Calculated results with some random noise added

compound, space group, system, method, remark, result
rhombohedral LaAlO3, -, pair made of a Sr substitutional on La and a vacant O site (Sr(La)–Va(O)), approximate HSE06, -, "complex binding energy (Sr(La)^- + Va(O)^0 -> (Sr(La)–Va(O))^-, energy released on pairing) 0.24 eV"
4H-SiC, -, pair made of a F substitutional on C and a Ti substitutional on Si (F(C)–Ti(Si)), approximate HSE06, -, "complex binding energy (neutral pair from neutral constituents, energy released on pairing) 1.74 eV"
monoclinic ZrO2, P21/c, pair made of a Ti substitutional on Zr and an Y substitutional on Zr (Ti(Zr)–Y(Zr)), approximate HSE06, -, "complex binding energy (neutral pair from neutral constituents, energy released on pairing) 0.9 eV"
rutile (TiO2), -, pair made of a Nb substitutional on Ti and an interstitial H atom (Nb(Ti)–H(i)), approximate HSE06, sensitive to the host's soft mode, "complex binding energy (neutral pair from neutral constituents, energy released on pairing) 0.42 eV"
monoclinic Ga2O3, -, pair made of a Be substitutional on Ga and a Be substitutional on Ga (Be(Ga)–Be(Ga)), approximate HSE06, -, "complex binding energy (Be(Ga)^0 + Be(Ga)^0 -> (Be(Ga)–Be(Ga))^0, energy released on pairing) 0.23 eV"
diamond cubic Si, -, pair made of a substitutional As impurity and a substitutional In impurity (As(Si)–In(Si)), approximate HSE06, -, "complex binding energy (neutral pair from neutral constituents, energy released on pairing) 1.78 eV"
2H-WS2, P63/mmc, pair made of a Mo substitutional on W and a N substitutional on S (Mo(W)–N(S)), approximate HSE06, -, "complex binding energy (neutral pair from neutral constituents, energy released on pairing) -0.57 eV"
CaF2, Fm-3m, Na on Ca's site next to interstitial F, approximate HSE06, -, "complex binding energy (neutral pair from neutral constituents, energy released on pairing) 0.38 eV"
cubic GaP, -, pair made of a Zn substitutional on Ga and a vacant Ga site (Zn(Ga)–Va(Ga)), approximate HSE06, Zn_Ga–v_Ga(-1) can rearrange into a lower defect; the host may rearrange around Zn_Ga–v_Ga(-1); Zn_Ga–v_Ga can rearrange into a lower defect; v_Ga can rearrange into a lower defect, "complex binding energy (Zn(Ga)^- + Va(Ga)^0 -> (Zn(Ga)–Va(Ga))^-, energy released on pairing) 0.23 eV"
alpha-Al2O3, R-3c, Y on Al's site next to a vacancy of Al, approximate HSE06, Y_Al–v_Al(+2) can rearrange into a lower defect; the host may rearrange around Y_Al–v_Al(+2); Y_Al–v_Al can rearrange into a lower defect; v_Al(+2) can rearrange into a lower defect; the host may rearrange around v_Al(+2); v_Al can rearrange into a lower defect, "complex binding energy (Y(Al)^0 + Va(Al)^2+ -> (Y(Al)–Va(Al))^2+, energy released on pairing) 1.11 eV"
tetragonal SrTiO3, I4/mcm, pair made of an Al substitutional on Ti and a Na substitutional on Sr (Al(Ti)–Na(Sr)), approximate HSE06, "sensitive to the host's soft mode; the perfect host can distort, which the reference lacks; the host may rearrange around Al_Ti–Na_Sr(0)", "complex binding energy (Al(Ti)^+ + Na(Sr)^- -> (Al(Ti)–Na(Sr))^0, energy released on pairing) 0.1 eV"
cubic Y2O3, Ia-3, pair made of a Ca substitutional on Y and a Ge substitutional on Y (Ca(Y)–Ge(Y)), approximate HSE06, the host may rearrange around Ca_Y(+1), "complex binding energy (Ca(Y)^+ + Ge(Y)^+ -> (Ca(Y)–Ge(Y))^2+, energy released on pairing) 0.72 eV"
zincite (ZnO), -, zinc divacancy (Va(Zn)–Va(Zn)), approximate HSE06, -, "complex binding energy (Va(Zn)^2- + Va(Zn)^- -> (Va(Zn)–Va(Zn))^3-, energy released on pairing) 0.17 eV"
zinc-blende ZnSe, F-43m, Cl on Se's site next to Cl on Se's site, approximate HSE06, the host may rearrange around Cl_Se–Cl_Se(0), "complex binding energy (neutral pair from neutral constituents, energy released on pairing) 0.05 eV"
alpha-GaN, -, pair made of a C substitutional on N and a C substitutional on N (C(N)–C(N)), approximate HSE06, -, "complex binding energy (C(N)^- + C(N)^- -> (C(N)–C(N))^2-, energy released on pairing) -0.26 eV"
beta-Si3N4, P63/m, Hf on Si's site next to Si on N's site, approximate HSE06, Hf_Si–Si_N(+4) may not be converged, "complex binding energy (Hf(Si)^0 + Si(N)^2+ + 2 h⁺ -> (Hf(Si)–Si(N))^4+, energy released on pairing) 3.46 eV"
HfZrO4, Pc, "pair made of a La substitutional on Hf and a Sr substitutional on Hf (La(Hf)–Sr(Hf)), ordered alloy phase", approximate HSE06, -, "complex binding energy (La(Hf)^0 + Sr(Hf)^0 -> (La(Hf)–Sr(Hf))^0, energy released on pairing) -0.14 eV"
bixbyite In2O3, Ia-3, C on O's site next to N on O's site, approximate HSE06, -, "complex binding energy (Fermi level at the conduction band minimum, energy released on pairing) 2.82 eV"
C, Fd-3m, pair made of a substitutional Al impurity and a substitutional N impurity (Al(C)–N(C)), approximate HSE06, -, "complex binding energy (Al(C)^- + N(C)^0 -> (Al(C)–N(C))^-, energy released on pairing) 1.9 eV"
zircon-type HfSiO4, -, pair made of an Al substitutional on Si and a vacant O site (Al(Si)–Va(O)), approximate HSE06, -, "complex binding energy (Al(Si)^- + Va(O)^2- -> (Al(Si)–Va(O))^3-, energy released on pairing) -1.18 eV"
zinc-blende ZnS, F-43m, pair made of an Ag substitutional on Zn and a vacant S site (Ag(Zn)–Va(S)), approximate HSE06, -, "complex binding energy (Fermi level at the valence band maximum, energy released on pairing) 0.61 eV"